Learned estimates of DFT results for real and hypothetical materials.

When vanadium replacing gallium in ordered In0.25Ga0.75N (#8) is calculated with ML-HSE06 (remark: further charges may be stable), the transition level ε(1+/0) measured from the VBM is 1.71 eV.